Estimates, from a fitted model

For each compound: ML-estimated unit-cell parameter a [Å]; ML-estimated volume per atom [Å^3]; ML-estimated formation energy [eV/atom]; ML-estimated bulk modulus [GPa]
cubic PtCaSr₂O₆ (Fm-3m, #225) is 7.34 13.56 -2.24 129
cubic YNi₀.₆₂Pt₀.₃₈Bi (F-43m, #216) is 6.64 22.9 -0.91 99
tetragonal CdV₂Mn₂O₈ (I4₁/acd, #142) is 9.56 12.45 -2.20 107
P4/n CsGaH8N4 is 8.34 11.20 -0.37 22.9
P43212 C2FO is 6.46 12.61 -0.66 8.7
Fd-3m AgOs2 is 3.404 15.15 0.34 254
tetragonal BaPrAsO (P4/nmm, #129) is 4.494 25.5 -2.38 62
tetragonal MoRbF₆ (P-4c2, #116) is 7.11 17.91 -2.76 10.4
I4/mmm EuGa2Fe2 is 4.507 18.04 -0.32 68
cubic In₂NaTe₃Br (Fm-3m, #225) is 9.43 33.7 -0.71 19.3
cubic Li₆NCl₃ (Fm-3m, #225) is 6.69 15.13 -1.42 35.2
cubic Cd₂CaTeO₆ (Fm-3m, #225) is 7.40 12.86 -1.83 134
trigonal Mo₂ScRbO₈ (P-3m1, #164) is 5.653 17.95 -2.49 25.9
tetragonal Ru₂Ag₁₀Sm (P4₂/nnm, #134) is 7.63 17.58 0.08 110
cubic AgNi₂Ge (Fm-3m, #225) is 5.727 12.89 -0.15 152
tetragonal Zr₁.₀₁₀₄Hf₀.₀₀₉₁Ru₀.₀₀₀₆Si₀.₉₇₀₉P₀.₀₀₇₃O₄ (I4₁/a, #88) is 4.912 9.90 -3.48 249
tetragonal SnHgAg₂S₄ (I-42m, #121) is 5.799 24.2 -0.30 50
tetragonal ZrAs₁.₅₉Se₀.₁₇₁₆O₀.₂₁₈₄ (P4/nmm, #129) is 4.073 18.53 -1.25 126
tetragonal CeSO (P4/nmm, #129) is 4.397 18.21 -3.03 102
tetragonal SmMn₆.₅₈Al₅.₄₂ (I4/mmm, #139) is 6.79 15.23 -0.28 102
cubic AlAs₀.₈P₀.₂ (F-43m, #216) is 5.752 22.2 -0.65 78
Fm-3m Ce21Mn8Bi7C12 is 11.72 22.5 -0.63 68
rhombohedral Ba₃NaAsO₆ (R-3c, #167) is 9.31 16.42 -2.62 72
I4/mcm MgCuF4 is 5.579 11.06 -2.86 84
tetragonal Te₂₈PH₁₆S₄F₆ (P-42₁c, #114) is 9.95 22.6 -0.29 17.5
tetragonal Cr₀.₃Mn₀.₇O₂ (P4₂/mnm, #136) is 4.758 9.70 -1.87 191
tetragonal Cu₂Hf (I4/mmm, #139) is 3.457 14.97 -0.17 133
Fm-3m NaRb2TaF6 is 8.78 16.33 -3.12 39.4
rhombohedral HfFe₆Ge₄ (R-3m, #166) is 4.954 13.33 -0.27 170
hexagonal Pd₀.₀₄Mo₀.₉₆Cr₂ (P6₃/mmc, #194) is 4.165 13.15 0.04 220
rhombohedral FeLaS₃ (R3c, #161) is 7.51 20.5 -1.56 75
hexagonal YGeCu (P6₃mc, #186) is 4.218 18.94 -0.70 91